crystal & theory & remark & result \\
\hline
Ge0.03125Si0.96875–Ge heterointerface on a (110) GaAs substrate & ML-HSE06 + SOC & this method failed a lab check & barrier height for holes going from Si0.96875Ge0.03125 to Ge -0.58 eV \\
Ga0.5In0.5P–Al0.1875Ga0.8125As0.8125Sb0.1875 heterointerface on a (001) GaAs substrate & ML-HSE06 + SOC & this method failed a lab check & barrier height for holes going from In0.5Ga0.5P to Al0.1875Ga0.8125As0.8125Sb0.1875 -0.67 eV \\
Sn0.09375Ge0.90625–Ga0.4375Al0.5625As heterointerface on a (001) Ge0.9Sn0.1 substrate & ML-HSE06 + SOC & this method failed a lab check & barrier height for holes going from Ge0.90625Sn0.09375 to Al0.5625Ga0.4375As 0.91 eV \\
In0.8125Ga0.1875As0.9375P0.0625/InP on GaSb(110) & ML-HSE06 + SOC & this method failed a lab check & barrier height for holes going from In0.8125Ga0.1875As0.9375P0.0625 to InP 0.31 eV \\
AlAs/In0.25Ga0.75As0.4375P0.5625 on GaAs(001) & ML-HSE06 + SOC & this method failed a lab check & barrier height for holes going from AlAs to In0.25Ga0.75As0.4375P0.5625 -0.35 eV \\
GaSb0.6875P0.3125–CdSe heterointerface on a (001) In0.625Al0.375As substrate & ML-HSE06 + SOC & this method failed a lab check & barrier height for holes going from GaP0.3125Sb0.6875 to CdSe 1.19 eV \\
Ge0.875Si0.125–Al0.75In0.25As heterointerface on a (001) Si substrate & ML-HSE06 + SOC & this method failed a lab check & barrier height for holes going from Si0.125Ge0.875 to In0.25Al0.75As 0.81 eV \\
AlSb/In0.5Al0.5As0.5Sb0.5 on InP(001) & ML-HSE06 + SOC & this method failed a lab check & barrier height for holes going from AlSb to In0.5Al0.5As0.5Sb0.5 0.13 eV \\
In0.0625Al0.8125Ga0.125As0.9375Sb0.0625–Mg0.875Hg0.125S heterointerface on a (001) Ge substrate & ML-HSE06 + SOC & this method failed a lab check & barrier height for holes going from In0.0625Al0.8125Ga0.125As0.9375Sb0.0625 to Hg0.125Mg0.875S 1.94 eV \\
In0.9375Ga0.0625As0.9375Sb0.0625–In0.0625Ga0.9375As0.3125Sb0.6875 heterointerface on a (001) In0.5Al0.5As substrate & ML-HSE06 + SOC & this method failed a lab check & barrier height for holes going from In0.9375Ga0.0625As0.9375Sb0.0625 to In0.0625Ga0.9375As0.3125Sb0.6875 -0.38 eV \\
Al0.125In0.875As–In0.1875Al0.25Ga0.5625As0.3125Sb0.6875 heterointerface on a (001) GaAs0.0625Sb0.9375 substrate & ML-HSE06 + SOC & this method failed a lab check & barrier height for holes going from In0.875Al0.125As to In0.1875Al0.25Ga0.5625As0.3125Sb0.6875 -0.42 eV \\
InP–ZnTe0.5Se0.5 heterointerface on a (001) InP substrate & ML-HSE06 + SOC & this method failed a lab check & barrier height for holes going from InP to ZnSe0.5Te0.5 -0.11 eV \\
InP0.625As0.375–Zn0.6875Hg0.3125Se heterointerface on a (001) InP substrate & ML-HSE06 + SOC & this method failed a lab check & barrier height for holes going from InAs0.375P0.625 to Hg0.3125Zn0.6875Se 0.32 eV \\
Cd0.375Mg0.625S0.0625Te0.9375–Mg0.75Cd0.25Te heterointerface on a (001) CdTe substrate & ML-HSE06 + SOC & this method failed a lab check & barrier height for holes going from Cd0.375Mg0.625S0.0625Te0.9375 to Cd0.25Mg0.75Te 0.09 eV \\
In0.0625Al0.625Ga0.3125As0.8125P0.1875–Al0.6875In0.3125As heterointerface on a (001) GaAs0.25Sb0.75 substrate & ML-HSE06 + SOC & this method failed a lab check & barrier height for holes going from In0.0625Al0.625Ga0.3125As0.8125P0.1875 to In0.3125Al0.6875As 0.10 eV \\
Zn0.6875Cd0.3125S0.8125Se0.1875–ZnTe0.5S0.5 heterointerface on a (001) ZnS0.8125Te0.1875 substrate & ML-HSE06 + SOC & this method failed a lab check & barrier height for holes going from Zn0.6875Cd0.3125S0.8125Se0.1875 to ZnS0.5Te0.5 -1.07 eV \\
Ga0.8125Al0.1875N–Zn0.75Cd0.25O heterointerface on a (10−10) GaN substrate & ML-HSE06 + SOC & this method failed a lab check & barrier height for holes going from Al0.1875Ga0.8125N to Cd0.25Zn0.75O -0.28 eV \\
Ga0.25Al0.75As–In0.125Ga0.875As0.75P0.25 heterointerface on a (001) InAs substrate & ML-HSE06 + SOC & this method failed a lab check & barrier height for holes going from Al0.75Ga0.25As to In0.125Ga0.875As0.75P0.25 -0.32 eV \\
ZnTe0.4375S0.5625–Ga0.5In0.5As heterointerface on a (110) GaAs substrate & ML-HSE06 + SOC & this method failed a lab check & barrier height for holes going from ZnS0.5625Te0.4375 to In0.5Ga0.5As -0.75 eV \\
Si0.78125Ge0.21875/Si0.25Ge0.75 on InP(001) & ML-HSE06 + SOC & this method failed a lab check & barrier height for holes going from Si0.78125Ge0.21875 to Si0.25Ge0.75 -0.27 eV \\
InSb0.3125As0.6875–Al0.75Ga0.25P0.6875Sb0.3125 heterointerface on a (001) GaAs0.625P0.375 substrate & ML-HSE06 + SOC & this method failed a lab check & barrier height for holes going from InAs0.6875Sb0.3125 to Al0.75Ga0.25P0.6875Sb0.3125 0.87 eV \\
Ge0.25Si0.75–Cd0.8125Zn0.1875S heterointerface on a (001) Ge substrate & ML-HSE06 + SOC & this method failed a lab check & barrier height for holes going from Si0.75Ge0.25 to Zn0.1875Cd0.8125S 1.45 eV \\
Ga0.8125In0.1875P–Al0.875In0.125P heterointerface on a (001) AlAs substrate & ML-HSE06 + SOC & this method failed a lab check & barrier height for holes going from In0.1875Ga0.8125P to In0.125Al0.875P 0.48 eV \\
AlN–AlN heterointerface on a (0001) InN substrate & ML-HSE06 + SOC & this method failed a lab check & barrier height for holes going from the first layer to the second layer 0.02 eV \\